# Neural-network predictions for real and hypothetical materials (not calculations)

| crystal | functional | remark | density [g/cm³] |
|---|---|---|---|
| a-Ti68B32 | ML-DFT (r2SCAN) | a learned potential made the glass | 4.49 |
| a-W67Si22Zr11 | ML-DFT (r2SCAN) | a learned potential made the glass | 14.39 |
| amorphous P84Ag3Te13 | ML-r2SCAN+rVV10 | a learned potential made the glass | 3.75 |
| amorphous Al77B12H7Li4 oxide | ML-r2SCAN+rVV10 | a learned potential made the glass | 2.96 |
| non-crystalline Se60Zn22As18 | ML-r2SCAN+rVV10 | a learned potential made the glass | 4.55 |
| amorphous Co42Nb19Si39 | ML-DFT (r2SCAN) | a learned potential made the glass | 7.13 |
| non-crystalline Te64W24Al12 | ML-DFT (r2SCAN) | a learned potential made the glass | 6.89 |
| amorphous Se95W5 oxide | ML-r2SCAN+rVV10 | a learned potential made the glass | 4.31 |
| non-crystalline HfO2-ZrO2-SiO2-Y2O3 (molar ratio 58.6:25.1:11.5:4.7) | ML-r2SCAN+rVV10 | a learned potential made the glass | 7.41 |
| non-crystalline P41Se37Te22 | ML-r2SCAN+rVV10 | a learned potential made the glass | 4.14 |
| Al0.76Ge0.14Mg0.07Si0.03O1.371N0.119 glass | ML-r2SCAN+rVV10 | a learned potential made the glass | 3.43 |
| non-crystalline Te71Ge21Sn8 | ML-r2SCAN+rVV10 | a learned potential made the glass | 5.59 |